Machine-learning estimates for possibly hypothetical materials.

Calculations on melt-quenched amorphous Al30Fe28Si14B28 with ML-r²SCAN (remark: a learned potential made the glass) yield a mass density of 4.73 g/cm^3.
Calculations on amorphous Al68W32 oxynitride with 62% N with ML-r²SCAN+rVV10 (remark: a learned potential made the glass) yield a mass density of 5.49 g/cm^3.
With ML-r²SCAN, we obtain for a-Ti45Ni33Zr22 (remark: a learned potential made the glass) a mass density of 6.30 g/cm^3.
Calculations on amorphous La57Si43 oxide with ML-r²SCAN+rVV10 (remark: a learned potential made the glass) yield a mass density of 4.95 g/cm^3.